Estimated by a model fitted to DFT

CuAu(101)/Ag3Sn(021) interface | estimated r2SCAN+rVV10 | ideal work of separation (W_sep): 1.95 J m⁻²
gold(001) in contact with vanadium disilicide (0001) | estimated r2SCAN+rVV10 (remark: this method has passed no lab check, and failed one on pairs that react) | separation work: 2.62 J m⁻²
Fm-3m Co2MnSn(110) on I4/mmm NbGa3(101) | estimated r2SCAN+rVV10 | ideal work of separation (W_sep): 3.1 J m⁻²
palladium(110)/Sr3BiN(110) interface | estimated r2SCAN+rVV10 (remark: this method failed a lab check: work of separation) | ideal work of separation (W_sep): 2.34 J m⁻²
P63/mmc Cd(0001) on Fm-3m K2SnCl6(111) | estimated r2SCAN+rVV10 (remark: this method failed a lab check: work of separation) | ideal work of separation (W_sep): 0.28 J m⁻²
CuPd(110) in contact with magnesium diboride (10−11) | estimated r2SCAN+rVV10 (remark: this method has passed no lab check, and failed one on pairs that react) | separation work: 3.26 J m⁻²
gadolinium antimonide (100)/Nb2B3(111) interface | estimated r2SCAN+rVV10 | ideal work of separation (W_sep): 2.18 J m⁻²
boron phosphide (100)/magnesium fluoride (100) interface | estimated r2SCAN+rVV10 | ideal work of separation (W_sep): 0.46 J m⁻²
Pnma SrTa2O6(100) on P21/c Ca3WO6(10-1) | estimated r2SCAN+rVV10 | ideal work of separation (W_sep): 2.09 J m⁻²
hexagonal niobium nitride (10-10)/tetragonal molybdenum dioxide (101) interface | estimated r2SCAN+rVV10 | ideal work of separation (W_sep): 1.96 J m⁻²
P63/mmc NiSb(10-10) on Pnnm PtGe2(101) | estimated r2SCAN+rVV10 | ideal work of separation (W_sep): 1.34 J m⁻²
niobium diarsenide (20-1)/RbHoO2(10-11) interface | estimated r2SCAN+rVV10 (remark: this method failed a lab check: work of separation) | ideal work of separation (W_sep): 0.72 J m⁻²
P63/mmc AuSn(10-10) on P42/mnm IrO2(101) | estimated r2SCAN+rVV10 | ideal work of separation (W_sep): 1.79 J m⁻²
Mo3Ga(100)/platinum(100) interface | estimated r2SCAN+rVV10 | ideal work of separation (W_sep): 5.71 J m⁻²
copper(100)/neodymium oxybromide (001) interface | estimated r2SCAN+rVV10 (remark: this method failed a lab check: work of separation) | ideal work of separation (W_sep): 0.42 J m⁻²
tantalum(100)/beryllium sulfide (100) interface | estimated r2SCAN+rVV10 (remark: this method failed a lab check: work of separation) | ideal work of separation (W_sep): 3.1 J m⁻²
YbHg(110)/titanium trialuminide (112) interface | estimated r2SCAN+rVV10 | ideal work of separation (W_sep): 2.22 J m⁻²
P63/mmc Mg(10-10) on 4H SiC(0001)B | estimated r2SCAN+rVV10 (remark: this method failed a lab check: work of separation) | ideal work of separation (W_sep): 2.94 J m⁻²
cobalt disilicide (110)/strontium selenide (100) interface | estimated r2SCAN+rVV10 (remark: this method failed a lab check: work of separation) | ideal work of separation (W_sep): 0.78 J m⁻²
R-3m Sr2NI(10-14) on C2/m BaBiO3(111) | estimated r2SCAN+rVV10 | ideal work of separation (W_sep): 1.15 J m⁻²
hafnium carbide (100)/boron arsenide (111)A interface | estimated r2SCAN+rVV10 (remark: this method failed a lab check: work of separation) | ideal work of separation (W_sep): 2.2 J m⁻²
I4/mcm Zr2Si(101) on I4/mmm In(110) | estimated r2SCAN+rVV10 | ideal work of separation (W_sep): 2.37 J m⁻²
thorium(IV) phosphide (110)/Ba2BiSbO6(11-20) interface | estimated r2SCAN+rVV10 | ideal work of separation (W_sep): 1.94 J m⁻²
MgAu(110)/trinickel phosphide (101) interface | estimated r2SCAN+rVV10 | ideal work of separation (W_sep): 2.28 J m⁻²
cobalt aluminate (110)/trigonal silicon nitride (10-10) interface | estimated r2SCAN+rVV10 | ideal work of separation (W_sep): 3.4 J m⁻²
trimolybdenum silicide (100)/titanium digermanide (111) interface | estimated r2SCAN+rVV10 | ideal work of separation (W_sep): 3.73 J m⁻²
Cu2SnTe3(010)/palladium silicide (10-10) interface | estimated r2SCAN+rVV10 | ideal work of separation (W_sep): 1.32 J m⁻²
antimony triiodide (0001)/thallium antimony telluride (0001) interface | estimated r2SCAN+rVV10 | ideal work of separation (W_sep): 0.24 J m⁻²
silicon(100)/molybdenum trioxide (100) interface | estimated r2SCAN+rVV10 | ideal work of separation (W_sep): 3.5 J m⁻²
C2/m Pt3Si(11-1) on Pnma SrCaGe(001) | estimated r2SCAN+rVV10 (remark: this method failed a lab check: work of separation) | ideal work of separation (W_sep): 2.4 J m⁻²
LaPt2(100)/scandium digermanide (010) interface | estimated r2SCAN+rVV10 | ideal work of separation (W_sep): 2.96 J m⁻²
Pnma TiB(001) on P4/mbm Nb3Si2(100) | estimated r2SCAN+rVV10 | ideal work of separation (W_sep): 4.06 J m⁻²